Properties predicted by machine learning for possibly hypothetical materials (not calculations).

Q: What does ML-r²SCAN give for amorphous Fe61Ti29Zr10 (remark: a learned potential made the glass)?
A: The dens. is 6.61 g/cm³.

Task: estimate the ML-HSE result for BaMgS2 (P2_1/c).
Answer: ε∞ 4.34

Q: What does ML-r2SCAN+rVV10 give for the (001) surface of Ti2MoHg (P4/mmm)?
A: The E_surf is 1.74 J/m^2.

Task: estimate the ML model of a calculation of effective masses (r2SCAN on HSE06+D3's structure, without spin-orbit coupling) result for Y2Sb4Te9 (P2_1/m).
Answer: average hole effective mass 0.50 mₑ

Task: estimate the ML-r²SCAN result for ScSi on ZnO(10-10).
Answer: interfacial energy σ -3.08 J/m^2

Task: estimate the ML-HSE result for Bi8Ge6O23(O2) (P1).
Answer: estimated electronic band gap 4.06 eV

Q: What does ML-r2SCAN+D4 give for InSiTe3 (P-31m)?
A: The bulk modulus B0 is 24.0 GPa.

Q: What does ML-r²SCAN give for amorphous Mn78Mg22 oxide (remark: a learned potential made the glass)?
A: The static dielectric constant ε0 is 11.8.